Rough figures, taken from calculations and perturbed at random

Task: estimate the approximate HSE06 result for a vacancy–F defect pair (Va_O–F_O) in hafnium oxide (HfO2) (Pca21).
Answer: binding energy E_b ((F_O–Va_O)′ formed from F_O• + Va_O′′, positive if bound) 0.46 eV